Estimated by a model fitted to DFT

{"compound": "θ-aluminum oxide", "space_group": "#12", "system": "migration of the C_Al–V_Al pair, 2- charge state", "method": "ML-predicted r²SCAN", "migration barrier [eV]": 3.29}
{"compound": "alpha-quartz silica", "space_group": "#154", "system": "nearest-neighbor Ga_O–Mg_Si pair", "method": "estimated HSE06", "E_bind (positive means attraction) for Ga_O^{+} + Mg_Si^{-} -> (Ga_O–Mg_Si)^{0} [eV]": 5.28}
{"compound": "monoclinic zirconium dioxide", "system": "nearest-neighbor Ba_Zr–Cl_O pair", "method": "ML-predicted HSE06", "E_bind (positive means attraction) for Ba_Zr^{0} + Cl_O^{+} -> (Ba_Zr–Cl_O)^{+} [eV]": 0.87}
{"compound": "bixbyite indium(III) oxide", "system": "nearest-neighbor Lu_In–Mo_In pair", "method": "ML-predicted HSE06", "remark": "shallow levels aren't counted", "(+/2+) double donor level above the valence band [eV]": 2.34}